Approximate values from a learned model for real and hypothetical materials (not simulated directly)

ML-DFT-r2SCAN gives NbMnCoPt (space group Pmmm) an imaginary part of the interband dielectric function at 1.25 eV of 25.5.

ML-DFT-r2SCAN gives Sr2Ag2SnSi (space group P3m1) an imaginary part of the interband dielectric function at 5 eV of 5.21.

ML-DFT-r2SCAN predicts that BaGeRuO5 (space group P-1) has a D_calc of 5.89 g/cm^3.

ML-DFT-HSE06 predicts that TeP2AuSe2 (space group Immm) has an estimated Eg^SOC of 0.08 eV.

ML-HSEsol predicts that Ba6Zn6ZrSe14 (space group I4/mcm) has a mean atomic volume of 26.6 Å³ per atom.

ML-DFT-r2SCAN predicts that Ra3YPtRuO9 (space group C2/m) has a vibrational free energy at 600 K of -95 meV/atom.

ML-DFT-r2SCAN gives Pd6BiSb (space group P4/mmm) a lowest unscreened intraband plasma energy over electric-field directions of 4.30 eV.

ML-DFT-r2SCAN gives Ga3Cu4 (space group I4/mmm) a CIELAB lightness L* of 87.0.

ML-DFT-r2SCAN gives Ca3Au4Si2 (space group Pmmm) a N(EF) of 0.379 per eV per atom.

ML-DFT-r2SCAN gives Mg3BeS4 (space group I-42m) a maximum effective transverse piezoelectric coefficient e31,f of 0.297 C/m².

ML-DFT-r2SCAN predicts that the (01-15) surface of LiTlIn2Se4 (space group R-3m) has an estimated surface gap of 0.50 eV.

ML-DFT-r2SCAN gives VCo2Ir (space group Cmcm) a Young's modulus of 327 GPa.

ML-DFT-r2SCAN gives LaMn2C2 (space group Fddd) an interband ε2 averaged over 800–2500 nm of 29.8.

ML-r2SCAN+rVV10 gives Sr3SnBr8 (space group R-3m) a hole eff. mass (ab plane) of 1.85 m₀.

ML-r2SCAN shifted to the HSE06 gap predicts that Li2TcH9 (space group Cm) has a Δn(λ → ∞) of 0.032.

ML-DFT-r2SCAN gives IrCu2 (space group I4/mcm) a ratio of bulk modulus to shear modulus of 2.71.